Estimates, from a fitted model

# ML-estimated band gap [eV]; ML-estimated volume per atom [Å³ per atom]
AlInTe4Tl2, 1.0, 32
Li4O5S, 7.5, 10.1
SnGe2.4Si0.6Te4 (R3m), 0.62, 29
HPbC2N3O, 3.8, 12.7
Cd0.97Ni0.03S (P63mc, no. 186), 2.5, 25
InO, 1.7, 17.5
Br9Hg2Nb, 2.4, 32
AlBaF2LaO3 (P-62c, no. 190), 6.3, 14.8